Estimates, from a fitted model

OK so K2SrO2 has an ML-estimated high-frequency dielectric constant of 3.04.